These calculated values have been blurred a little, so none is exact

{"compound": "β-gallia", "system": "substitutional Al on the Ga site adjacent to substitutional Zn on the Ga site", "method": "approximate HSE06 hybrid DFT", "binding energy E_b ((Al_Ga-Zn_Ga)^{0} from Al_Ga^{0} + Zn_Ga^{0}, positive if bound) [eV]": 0.12}
{"compound": "zinc telluride", "system": "migration of the Zr interstitial, singly positive, unpaired electrons: 3", "method": "approximate r2SCAN meta-GGA", "remark": "The search reached its limit of time before it had tried every likely hop, so a lower path is likelier than usual; If the spin changes on the way, to 1 unpaired electrons, the barrier in r2SCAN could be as low as 1.38 eV", "E_mig for 3D diffusion [eV]": 2.35}